Rough figures, taken from calculations and perturbed at random

With approximate HSE06, we obtain for the nearest-neighbour pair of Mg at a site normally held by In and Ti occupying one In site in bixbyite In2O3 (Ia-3) a binding energy associated with Mg_In(0) + Ti_In(+1) → Mg_In–Ti_In(+1) of 0.05 eV.
Calculations on a vacancy left by a missing O atom with one W atom in place of a host Hf atom as its nearest neighbour in HfZrO4 (Pc) (an ordered alloy) with approximate HSE06 (remark: some electrons of W_Hf–v_O(-4) may be the host's own; some electrons of W_Hf(-3) may be the host's own) yield a binding energy of the pair in charge state -4 of 1.58 eV.
With approximate HSE06, we obtain for the first-neighbour pair formed by a vacant O site and P at a site normally held by Si in α-quartz SiO2 an equilibrium binding energy at the conduction band's bottom of 0.91 eV.
Calculations on the first-neighbour pair formed by Nb on the Zr sublattice and a single Hf atom replacing Zr in monoclinic ZrO2 (P21/c) with approximate HSE06 yield a binding energy for all-neutral constituents of -0.11 eV.
With approximate HSE06, we obtain for a hydrogen atom at an interstitial site beside a hydrogen atom at an interstitial site in β-Si3N4 a binding energy of the pair in charge state +2 of -0.91 eV.
With approximate HSE06, we obtain for Nb on Ti's site next to a vacancy of Sr in antiferrodistortive SrTiO3 (remark: sensitive to the host's soft mode; the perfect host can distort, which the reference lacks) a binding energy (positive if they attract) (Nb_Ti(+1) + v_Sr(-2) → Nb_Ti–v_Sr(-1)) of 0.22 eV.
With approximate HSE06, we obtain for Nb on Ti's site next to a vacancy of Ti in anatase TiO2 (remark: the host may rearrange around Nb_Ti–v_Ti(0); the host may rearrange around v_Ti(0)) a binding energy in the neutral charge state of 1.75 eV.
With approximate HSE06, we obtain for P on S's site next to Ta on Mo's site in molybdenite (MoS2) (P63/mmc) a fixed-charge binding energy (q = 0) of 0.05 eV.
Calculations on a complex of the Al-on-Zn substitution and a single N atom replacing O at nearest-neighbour separation in InGaZnO4 (P2/m) (an ordered alloy) with approximate HSE06 yield a binding energy (positive if they attract) (Fermi level at the conduction band's bottom) of 0.7 eV.
With approximate HSE06, we obtain for one O atom in an interstitial position adjacent to O at an interstitial site in bixbyite Y2O3 (remark: O_i–O_i(-4) is lower with its parts further apart) a fixed-charge binding energy for O_i(-2) + O_i(-2) → O_i–O_i(-4) of -1.06 eV.
Calculations on interstitial H and a single O interstitial side by side in A-La2O3 with approximate HSE06 yield an energy released by the reaction H_i(+1) + O_i(0) → H_i–O_i(+1) of 0.11 eV.
With approximate HSE06, we obtain for Si replacing a Sc atom beside a F_O substitution in bixbyite Sc2O3 a reaction energy gain for F_O(+1) + Si_Sc(-1) → F_O–Si_Sc(0) of 1.11 eV.
With approximate HSE06, we obtain for Nb on Hf's site next to Zr on Hf's site in monoclinic HfO2 (P21/c) a binding energy (positive if they attract) (Nb_Hf(0) + Zr_Hf(0) → Nb_Hf–Zr_Hf(0)) of 0.13 eV.
Calculations on an interstitial F atom and the S-on-C substitution on neighbouring sites in 4H-SiC with approximate HSE06 yield an energy lowering upon pairing, S_C(+1) + F_i(-1) → S_C–F_i(0) of 0.92 eV.
Calculations on Mg at a B site next to a H interstitial in c-BN with approximate HSE06 yield a binding energy at E_F = the valence band's top of 1.25 eV.
With approximate HSE06, we obtain for a nearest-neighbor pair of an extra, interstitial Co atom and Ge on the Si site in silicon a binding energy when E_F lies at the conduction band's bottom of -0.19 eV.